Surrogate-model predictions

{"formula": "La(111) bonded to Li2CO3(001) (zabuyelite type)", "xc": "ML-r2SCAN+rVV10", "remark": "this method failed a lab check: a work of adhesion's change between two substrates", "work of separation [J/m²]": 0.53}
{"formula": "ThGe(100) covered by Ti2GaC(0001)", "xc": "ML-r2SCAN+rVV10", "work of separation [J/m²]": 3}
{"formula": "hexagonal YSi2(10-10) covered by Ni3N(10-11)", "xc": "ML-r2SCAN+rVV10", "work of separation [J/m²]": 4.28}
{"formula": "AuZn(100) covered by ThP(100)", "xc": "ML-r2SCAN+rVV10", "work of separation [J/m²]": 1.83}
{"formula": "ThSe2(100) covered by PdHg(111)", "xc": "ML-r2SCAN+rVV10", "remark": "this method failed a lab check: work of separation", "work of separation [J/m²]": 1.24}
{"formula": "V(110) bonded to YF3(010) (β-YF3 type)", "xc": "ML-r2SCAN+rVV10", "remark": "this method failed a lab check: a work of adhesion's change between two substrates", "work of separation [J/m²]": 0.76}
{"formula": "TiAl(101) covered by ZrSi(001)", "xc": "ML-r2SCAN+rVV10", "work of separation [J/m²]": 3.29}
{"formula": "CuGaTe2(110) covered by Mo5Si3(110)", "xc": "ML-r2SCAN+rVV10", "remark": "this method failed a lab check: work of separation", "work of separation [J/m²]": 2.31}